{"formula": "NaInGe2O6 pyroxene", "xc": "ML-r2SCAN shifted to the HSE06 gap", "refractive index at long wavelengths": 1.75}
{"formula": "Ba2Fe2Zn2As3P", "sg": "P4mm, tetragonal", "xc": "ML-r2SCAN", "lead of parallel spins over the best other order [meV per magnetic atom]": -366}